Properties predicted by machine learning for known or invented materials.

When amorphous Sb oxynitride with 17% N is calculated with an ML model of a learned potential, the density is 5.0 g/cm³. When the largely disordered Ru3Lu–a-ZrO2 interface is calculated with ML-r2SCAN meta-GGA (remark: a learned potential made the glass; this method failed a lab check), the effective work function is 3.9 eV.